Estimated by a model fitted to DFT

Formula & Space group & Case & Functional & Remark & Transition level above valence band (-1/-2) [eV] \\
\hline
polar orthorhombic hafnium dioxide & Pca2_1 & Sn_Hf-Ta_Hf pair & surrogate hybrid DFT (HSE06) & shallow levels aren't counted & 4.96 \\